# Surrogate-model predictions for possibly hypothetical materials (not simulated directly)

At the ML-r²SCAN level, K2ThSnTe4 in P2/m shows a r²SCAN bandgap excluding SOC of 1.14 eV.

At the ML-r²SCAN level, Sr2Y(BO3)2Cl in P21/m shows a r²SCAN bandgap excluding SOC of 5.09 eV.

At the ML-r²SCAN level, FrTl<sub>2</sub>BSe<sub>3</sub> in P-1 shows a r²SCAN bandgap excluding SOC of 1.68 eV.

According to ML-r²SCAN, C<sub>2</sub>H<sub>4</sub>NaO<sub>6</sub>P in P2/c has a r²SCAN bandgap excluding SOC of 5.76 eV.

According to ML-r²SCAN, FrAgPTe<sub>3</sub> in C2/m has a r²SCAN bandgap excluding SOC of 0.79 eV.

According to ML-r²SCAN, Cs2Sr2BeSi2S8 in R-3m has a r²SCAN bandgap excluding SOC of 3.15 eV.

According to ML-r²SCAN, Ba<sub>2</sub>Al<sub>3</sub>BiSb<sub>4</sub>O<sub>14</sub> in Cc has a r²SCAN bandgap excluding SOC of 3.45 eV.

According to ML-r²SCAN, Zr(HPO3)2 in P-3 has a r²SCAN bandgap excluding SOC of 5.15 eV.